Machine-learning estimates, not calculations

- GeO2 (#136), interstitial S diffusion, rutile, q = -2: surrogate r2SCAN migration barrier 0.66 eV
- CaF2 (#225), interstitial Mo diffusion, fluorite-type, q = 0: ML-estimated r2SCAN migration barrier 1.46 eV
- SiC (#186), V_{C}-mediated Na_{C} diffusion, 4H, q = +1: estimated r2SCAN migration barrier 4.36 eV
- BAs (#216), V_{B}-mediated Sr_{B} diffusion, zinc-blende, q = -2: ML-predicted r2SCAN migration barrier 3.77 eV
- SiO2 (#154), interstitial Fe diffusion, α-quartz, q = +3: surrogate r2SCAN migration barrier 0.32 eV
- TiO2 (#136), interstitial Mn diffusion, rutile, q = +2: ML-estimated r2SCAN migration barrier 0.84 eV
- La2O3 (#164), V_{O}-mediated As_{O} diffusion, hexagonal, q = -1: ML-estimated r2SCAN migration barrier 2.81 eV
- ZrO2 (#137), interstitial Cr diffusion, tetragonal, q = 0: estimated r2SCAN migration barrier 2.13 eV
- MoS2 (P63/mmc), Ru migration by the interstitial mechanism, bulk 2H, charge 0: surrogate HSE06 migration barrier 1.33 eV
- AlAs (#216), interstitial Pd diffusion, zinc-blende, q = 0: ML-r2SCAN migration barrier 0.43 eV
- Ge (#227), interstitial Ni diffusion, diamond-cubic, q = +1: ML-r2SCAN migration barrier 0.14 eV
- HfO2 (#29), interstitial Co diffusion, polar orthorhombic, q = +1: ML-predicted r2SCAN migration barrier 2.02 eV
- Sc2O3 (#206), interstitial Pt diffusion, bixbyite, q = +4: ML-predicted r2SCAN migration barrier 2.24 eV
- CdTe (#216), V_{Te}-mediated N_{Te} diffusion, zinc-blende, q = 0: estimated r2SCAN migration barrier 1.74 eV
- ordered In0.5Ga0.5As (#115), interstitial Mo diffusion, ordered zinc-blende, q = 0: ML-predicted HSE06 migration barrier 0.82 eV
- Al2O3 (C2/m), As migration by the vacancy mechanism, θ-phase, on O's site, paired with a vacancy of O, charge +1: surrogate r2SCAN migration barrier 2.86 eV
- GaAs (#216), interstitial Si diffusion, zinc-blende, q = -2: estimated r2SCAN migration barrier 0.89 eV
- Si3N4 (P63/m), Cr migration by the interstitial mechanism, β-phase, charge 0: ML-r2SCAN migration barrier 0.52 eV
- Cu2O (#224), interstitial Cr diffusion, cuprite, q = 0: ML-r2SCAN migration barrier 0.67 eV
- ZnO (#186), V_{Zn}-mediated Zr_{Zn} diffusion, wurtzite, q = 0: ML-predicted r2SCAN migration barrier 1.46 eV
- Y2O3 (#206), V_{Y}-mediated Ti_{Y} diffusion, bixbyite, q = -4: surrogate HSE06 migration barrier 2.48 eV
- C (Fd-3m), S migration by the interstitial mechanism, diamond-cubic, charge +1: surrogate HSE06 migration barrier 2.18 eV
- SnO2 (#136), interstitial Hf diffusion, rutile, q = +3: estimated HSE06 migration barrier 1.32 eV
- ZnTe (#216), interstitial Hf diffusion, zinc-blende, q = +2: ML-r2SCAN migration barrier 1.52 eV
- Al (#225), V_{Al}-mediated Lu_{Al} diffusion, fcc: surrogate r2SCAN migration barrier 1.69 eV
- BeO (#186), V_{Be}-mediated Ta_{Be} diffusion, wurtzite, q = -1: ML-predicted r2SCAN migration barrier 2.46 eV
- GaN (#186), interstitial Pd diffusion, wurtzite, q = +1: estimated HSE06 migration barrier 0.66 eV
- Si2N2O (#36), interstitial C diffusion, orthorhombic, q = -2: ML-predicted r2SCAN migration barrier 1.92 eV
- TaN (#187), V_{N}-mediated Ga_{N} diffusion, WC-type: ML-r2SCAN migration barrier 5.1 eV
- MgO (#225), interstitial Ni diffusion, rock-salt, q = +1: ML-r2SCAN migration barrier 0.26 eV
- ordered Si0.5Ge0.5 (#216), interstitial Nb diffusion, ordered zinc-blende, q = 0: ML-predicted r2SCAN migration barrier 2.07 eV
- Nb (#229), V_{Nb}-mediated Ru_{Nb} diffusion, bcc: ML-estimated r2SCAN migration barrier 1.51 eV